Task: estimate the ML-r2SCAN+rVV10 result for amorphous Zn0.69In0.22W0.09O1.29 (remark: a learned potential made the glass).
Answer: formation energy per atom -1.71 eV per atom

Q: What does ML-r2SCAN give for amorphous Co0.32Si0.55B0.13 (remark: a learned potential made the glass)?
A: The formation energy per atom is -0.04 eV per atom.

Task: estimate the ML-r2SCAN+rVV10 result for amorphous Mn0.6N0.4 (2.564 g/cc) (remark: a learned potential made the glass).
Answer: formation energy per atom -0.23 eV per atom

Q: What does ML-r2SCAN+rVV10 give for amorphous Zn0.82Hf0.13Ga0.05O1.155 (remark: a learned potential made the glass)?
A: The formation energy per atom is -1.95 eV per atom.

Q: What does ML-r2SCAN+rVV10 give for W0.83As0.17 glass (remark: a learned potential made the glass)?
A: The formation energy per atom is 0.34 eV per atom.

Task: estimate the ML-r2SCAN+rVV10 result for amorphous Ge0.73Si0.14Te0.13O2 (remark: a learned potential made the glass).
Answer: formation energy per atom -1.82 eV per atom

Task: estimate the ML-r2SCAN+rVV10 result for amorphous Sb0.09Te0.5Se0.41 (remark: a learned potential made the glass).
Answer: formation energy per atom 0.06 eV per atom

Task: estimate the ML-r2SCAN+rVV10 result for amorphous Si0.11Te0.68S0.21 (remark: a learned potential made the glass).
Answer: formation energy per atom -0.04 eV per atom

Q: What does ML-r2SCAN+rVV10 give for amorphous Al0.33Si0.32Zr0.2Ti0.15O1.835 (remark: a learned potential made the glass)?
A: The formation energy per atom is -3.21 eV per atom.

Task: estimate the ML-r2SCAN+rVV10 result for amorphous Ga0.07Te0.86S0.07 (remark: a learned potential made the glass).
Answer: formation energy per atom 0.03 eV per atom

Task: estimate the ML-r2SCAN+rVV10 result for amorphous Si0.67Na0.17Ti0.16O1.745 (remark: a learned potential made the glass).
Answer: formation energy per atom -2.96 eV per atom

Task: estimate the ML-r2SCAN result for Co0.65Nb0.25Zr0.1 glass (remark: a learned potential made the glass).
Answer: formation energy per atom 0.03 eV per atom

Q: What does ML-r2SCAN+rVV10 give for amorphous La89Mo11 oxide (remark: a learned potential made the glass)?
A: The formation energy per atom is -3.51 eV per atom.

Task: estimate the ML-r2SCAN+rVV10 result for amorphous As79Ge21 oxide (remark: a learned potential made the glass).
Answer: formation energy per atom -1.52 eV per atom

Q: What does ML-r2SCAN+rVV10 give for amorphous Sn0.62Mg0.29Si0.09O1.71 (remark: a learned potential made the glass)?
A: The formation energy per atom is -2.14 eV per atom.

Q: What does ML-r2SCAN give for Ta0.67Co0.15Al0.11Si0.07 glass (remark: a learned potential made the glass)?
A: The formation energy per atom is -0.06 eV per atom.

Q: What does ML-r2SCAN+rVV10 give for amorphous Sn0.51Ga0.3Zn0.19O1.66 (remark: a learned potential made the glass)?
A: The formation energy per atom is -1.79 eV per atom.

Task: estimate the ML-r2SCAN+rVV10 result for amorphous Si0.32Te0.39Se0.29 (remark: a learned potential made the glass).
Answer: formation energy per atom -0.15 eV per atom

Q: What does ML-r2SCAN+rVV10 give for amorphous Ga52Ta48 oxide (remark: a learned potential made the glass)?
A: The formation energy per atom is -2.56 eV per atom.

Q: What does ML-r2SCAN+rVV10 give for amorphous Lu0.48Hf0.34Ti0.18O1.76 (remark: a learned potential made the glass)?
A: The formation energy per atom is -3.69 eV per atom.

Task: estimate the ML-r2SCAN+rVV10 result for amorphous Si0.47B0.26Al0.27O1.735 (remark: a learned potential made the glass).
Answer: formation energy per atom -2.89 eV per atom

Q: What does ML-r2SCAN+rVV10 give for amorphous Hf0.42Ta0.29Nb0.19Y0.1O2.19 (remark: a learned potential made the glass)?
A: The formation energy per atom is -3.36 eV per atom.

Q: What does ML-r2SCAN+rVV10 give for amorphous Zn0.69In0.29Ga0.02O1.15 (remark: a learned potential made the glass)?
A: The formation energy per atom is -1.61 eV per atom.

Task: estimate the ML-r2SCAN+rVV10 result for amorphous Si63Mg25La12 oxynitride with 53% N (remark: a learned potential made the glass).
Answer: formation energy per atom -2.07 eV per atom

Task: estimate the ML-r2SCAN+rVV10 result for amorphous Al63Ti24La13 oxide (remark: a learned potential made the glass).
Answer: formation energy per atom -3.34 eV per atom

Task: estimate the ML-r2SCAN+rVV10 result for amorphous Zn0.63Ge0.27W0.1O1.47 (remark: a learned potential made the glass).
Answer: formation energy per atom -1.75 eV per atom

Task: estimate the ML-r2SCAN+rVV10 result for amorphous Hf59Zr25Si16 oxide (remark: a learned potential made the glass).
Answer: formation energy per atom -3.58 eV per atom

Q: What does ML-r2SCAN+rVV10 give for amorphous Al79Ba21 oxynitride with 30% N (remark: a learned potential made the glass)?
A: The formation energy per atom is -2.62 eV per atom.

Task: estimate the ML-r2SCAN+rVV10 result for amorphous Nb0.63C0.24N0.13 (2.856 g/cc) (remark: a learned potential made the glass).
Answer: formation energy per atom -0.18 eV per atom

Task: estimate the ML-r2SCAN+rVV10 result for amorphous Ge0.42Ga0.32Si0.26O1.84 (remark: a learned potential made the glass).
Answer: formation energy per atom -2.09 eV per atom

Task: estimate the ML-r2SCAN+rVV10 result for amorphous P0.71Ca0.29O2.065 (remark: a learned potential made the glass).
Answer: formation energy per atom -2.67 eV per atom

Q: What does ML-r2SCAN+rVV10 give for amorphous AlSiOxNy (Al:Si = 91:9, O:N = 75:25) (remark: a learned potential made the glass)?
A: The formation energy per atom is -2.68 eV per atom.